Formula & Symmetry & Case & Theory & Remark & Result \\
\hline
interface of SrZrO$_{3}$ with SrHf$_{0.5}$Sn$_{0.5}$O$_{3}$ (substrate: SrSnO$_{3}$(001)) & - & - & an ML model of a dielectric-dependent hybrid with spin–orbit coupling & this method failed a lab check & conduction band lineup (SrHf$_{0.5}$Sn$_{0.5}$O$_{3}$ measured from SrZrO$_{3}$) 0.78 eV \\
γ-Bi$_{2}$WO$_{6}$ & - & - & ML-r²SCAN & - & electronic part of the relative permittivity (ε$_{el}$) 5.61 \\
H28C23N6O10 & C2/c & - & ML-r²SCAN & - & ε$_{∞}$ (r2SCAN) 2.80 \\
Pr2TlVO8 & I-4m2 & - & ML-HSE & 4f levels left out & predicted electronic band gap 3.05 eV \\
SnS2 & P-3m1 & N on S's site & ML-HSE & further charges may be stable & acceptor ionization energy (0/−) 1.31 eV \\
tetragonal Ru$_{2}$YIn & P4/mmm & - & ML-r²SCAN & - & plasma frequency ω$_{p}$ 5.25 eV \\
La2Fe4Co3Sb4Ir4Au & P4/mmm & - & ML-r²SCAN & - & predicted electronic band gap 0.00 eV \\
orthorhombic CsNaC$_{2}$ & Pnma & - & ML-r²SCAN & - & conduction-band effective mass 1.25 m0 \\
P2/c ScNbO4(110) on F-43m YPtSb(110) & - & - & ML-r2SCAN+rVV10 & this method failed a lab check & work of separation 1.19 J m-2 \\
LiNbO2 & R3m & N on O's site & ML-r2SCAN with HSE06 band edges & further charges may be stable & trap level E$_{t}$ − E$_{v}$ (+/0) 0.03 eV \\
(110) cubic YMgAu surface & Im-3m & - & ML-RPBE & - & RPBE ΔE$_{ads}$(*H) -0.63 eV \\
Na2CaSiO4 & I-4 & - & ML-r²SCAN & - & ΔH$_{f}$ -2.71 eV atom⁻¹ \\
rhombohedral Mg$_{2}$TeSe & R-3m & - & ML-r2SCANh & - & static dielectric constant κ 18.7 \\
monoclinic Pb$_{2}$(B$_{2}$O$_{4}$)Br$_{2}$ & C2/m & - & ML-r²SCAN & - & static dielectric constant κ 16.5 \\
cubic Sc$_{3}$Ga$_{5}$O$_{12}$ & Ia-3d & interstitial Ga & ML-r2SCAN with HSE06 band edges & further charges may be stable & trap level E$_{t}$ − E$_{v}$ (+/0) 5.30 eV \\
LaP3O9 & C2221 & - & ML-HSE & - & electronic part of the relative permittivity (ε$_{el}$) 2.52 \\
ML MoTe$_{2}$ covered by a-Nb$_{0.7}$Ta$_{0.3}$O$_{2.5}$ & - & - & ML-r2SCAN with hybrid band edges & a learned potential made the glass; this method failed a lab check & conduction-edge offset (barrier for electrons) -0.16 eV \\
β-In0.5Ga1.5O3/β-In0.25Ga1.75O3 on β-Al0.25Ga1.75O3(001) & - & - & an ML model of a dielectric-dependent hybrid with spin–orbit coupling & this method failed a lab check & valence band lineup (β-In$_{0.5}$Ga$_{1.5}$O$_{3}$ measured from β-In$_{0.25}$Ga$_{1.75}$O$_{3}$) 0.12 eV \\
ML WSe$_{2}$ contacted by NbSe$_{2}$ & - & - & ML-r2SCAN+rVV10 with HSE06 band edges & this method failed a lab check & φ$_{Bn}$ 1.85 eV \\
ZrMo$_{2}$ in contact with O-terminated diamond(001) & - & - & ML-r²SCAN & - & specific interface energy γ$_{i}$ -4.32 J m-2 \\
melt-quenched amorphous Sn$_{0.52}$Si$_{0.29}$Mg$_{0.14}$Ga$_{0.05}$O$_{1.835}$ & - & - & ML-r²SCAN & a learned potential made the glass & total dielectric constant (electronic + ionic) 10.5 \\
Co3In3P4 & P1 & - & ML-r2SCAN+rVV10 & - & shear modulus 59 GPa \\
SiGe$_{3}$ covered by a-Ni$_{0.8}$Al$_{0.2}$O$_{1.1}$ & - & - & ML-r2SCAN with hybrid band edges & a learned potential made the glass; this method failed a lab check & conduction-edge offset (barrier for electrons) 1.77 eV \\
Al2SiO5 & C2/c & (11-1) surface & ML-r²SCAN & - & surface energy σ 1.59 J m-2 \\